ML-DFT-r2SCAN predicts that amorphous SiO2/HfO2 with an oxide layer of 75% Ag and 25% P (remark: a learned potential made the glass; this method failed a lab check; the HfO2 is largely crystalline) has a gate threshold voltage shift of -0.903 V. ML-DFT-r2SCAN gives an amorphous SiO2–HfO2 dielectric stack incorporating a layer of Ac–Sm–O with cation fractions of 50% Ac and 50% Sm (remark: a learned potential made the glass; this method failed a lab check; the HfO2 is largely crystalline) a gate threshold voltage shift of -0.558 V.